Within ML-DFT-r2SCAN, Nb4ZnGe (P4/mcc, #124) is found to have a predicted band-gap energy of 0.00 eV.